According to ML-HSE06, Co on Se's site in TlCo2Se2 (I4/mmm) (remark: further charges may be stable) has a charge-state transition level (0/−) referenced to the VBM of 0.75 eV.
According to ML-r2SCAN with HSE06 band edges, an YIr/AlSb(001) stack (remark: this method failed a lab check) has an electron Schottky barrier of 0.74 eV.
According to ML-r2SCAN, the (10-1) facet of Ge7PoO16 (P2) has an E_surf of 0.85 J/m^2.
According to ML-r2SCAN, the iron germanide FeGe3 (Immm) has a mean linear CTE at room temperature of 13.8 ppm/K.
According to ML-r2SCAN, the scandium iron silicide Sc6Fe16Si7 (Cc) has a plasma frequency ω_p of 1.30 eV.
At the ML model of the study of adsorption in HSE06+D4 (starting from r2SCAN's structures) level, the (31-2) facet of lead molybdenum oxide Pb3MoO6 (C2/m) shows a ΔE_ads of H (HSE06-D4) of 0.07 eV.
At the ML-r2SCAN level, a NiZn/GaN(000-1) stack shows an interfacial energy γ of 1.52 J/m^2.
According to ML-r2SCAN+rVV10 with HSE06 band edges, monolayer BiOCl on Pd(110) (remark: this method failed a lab check) has an electron Schottky barrier of 0.01 eV.
At the ML-r2SCAN level, SrZnTa4O12 (Amm2) shows an enthalpy of formation of -3.03 eV per atom.
At the ML-r2SCAN on a learned potential's paths level, cadmium vacancy migration in cadmium selenide CdSe (P6_3mc) (ion charge: 2, path: the easiest) shows a migration barrier of 0.82 eV.
At the ML-r2SCAN level, the Rh-V-Ni compound RhVNi4 (F-43m) shows a compression modulus of 241 GPa.
According to ML-r2SCAN and r2SCAN+rVV10, the cesium zinc plutonium telluride CsZnPuTe3 (Cmcm) has a static dielectric constant ε_0 of 11.8.
At the ML-r2SCAN level, the copper gold phosphide Cu3AuP8 (P1) shows a compression modulus of 96 GPa.
At the ML-HSE06 level, the (100) facet of ScP3O9 (C2/c) (from the bulk band edges) shows an ionisation energy of 9.48 eV.
At the ML-r2SCAN+rVV10 level, C8H16O5Sb (C2/c) shows an average electron effective mass of 4.2 m_0.
According to ML-r2SCAN+rVV10, BL WSe2 (remark: this method failed a lab check) has a work of separation W_sep of 0.350 J/m^2.
At the ML-r2SCAN level, platinum dissolved at low concentration in Zr (P6_3/mmc) shows a solution energy relative to the elemental solute of -1.28 eV.
According to ML-r2SCAN+rVV10, the (3-2-12) surface of Sn3In4 (R-3) has an E_vac − E_F of 4.13 eV.
At the ML-r2SCAN level, the Yb-Rh-Au compound Yb3RhAu (P2_1/m) shows a compression modulus of 56 GPa.
At the ML-r2SCAN+rVV10 level, melt-quenched amorphous S40Se38Ta22 (remark: a learned potential made the glass) shows a formation energy per atom (E_form) of -0.64 eV per atom.
At the ML-HSE06 level, V_S in strontium zinc sulfide Sr2ZnS3 (Pnma) (remark: further charges may be stable) shows a charge-state transition level (0/−) referenced to the VBM of 3.27 eV.
According to ML-r2SCAN+rVV10, the potassium aluminum sulfide KAlS2 (P6_3/mmc) has an isotope-pure κ_ph at room temperature, averaged over directions (BTE, r2SCAN) of 6.2 W/m-K.
According to ML-r2SCAN, the (0001) facet of chromium tantalum sulfide CrTa4S8 (P6_3/mmc) has a hydrogen adsorption energy calculated with the r²SCAN functional of -0.15 eV.
According to an ML model of a learned potential, amorphous Ta45Mg35Sr10La10 oxide has a mass per unit volume of 6.07 g/cm^3.